Neural-network predictions for real and hypothetical materials:

[ML-HSE06 hybrid DFT] Sn10I3Br15Cl2 (Pnma): electronic part of the relative permittivity (εel) = 5.47
[ML-r2SCAN meta-GGA] ScSiNbO6 (P42nm, No. 102): electronic part of the relative permittivity (εel) = 4.87
[ML-r2SCAN meta-GGA] MgIn2GeN4 (I-4, No. 82): ε∞ (r2SCAN) = 6.09
[ML-r²SCANh] Ca4Tm2TaAsO12 (P-1, No. 2): electronic part of the relative permittivity (εel) = 3.87
[ML-r2SCAN meta-GGA] C12H16B2CaO6 (P-1, No. 2): ε∞ (r2SCAN) = 2.60
[ML-HSE06 hybrid DFT] NpBr3 (neptunium tribromide) (P63/m, No. 176): electronic part of the relative permittivity (εel) = 4.33
[ML-HSE06 hybrid DFT] Tl2TeSe4 (C2/m): electronic part of the relative permittivity (εel) = 12.8
[ML-r2SCAN meta-GGA] SrThN2 (R-3m, No. 166): electronic part of the relative permittivity (εel) = 7.10
[ML-r2SCAN meta-GGA] Ca4HfSnO8 (P3121, No. 152): ε∞ (r2SCAN) = 3.55
[ML-r²SCAN+U and HSE06] MnGaF5·2H2O (Imma, No. 74): electronic part of the relative permittivity (εel) = 2.09
[ML-r²SCAN+rVV10 and HSE06] CsCeGeS4 (P21): electronic part of the relative permittivity (εel) = 4.15
[ML-HSE06 hybrid DFT] Sr5SnH6 (C2/m, No. 12): electronic part of the relative permittivity (εel) = 6.64